Estimated by a model fitted to DFT

1. wurtzite GaN, Cu on Ga's site next to P on N's site: estimated HSE06 reaction energy gain for Cu_Ga(0) + P_N(0) → Cu_Ga–P_N(0) 1.33 eV
2. m-HfO2, yttrium atom occupying a hafnium site next to interstitial lithium: ML-estimated HSE06 neutral binding energy 5.28 eV
3. 4H-SiC, nearest-neighbor pair of interstitial Cu and Ti in place of one Si atom: surrogate HSE06 binding energy (positive if they attract) (Ti_Si(0) + Cu_i(-1) → Ti_Si–Cu_i(-1)) 0.88 eV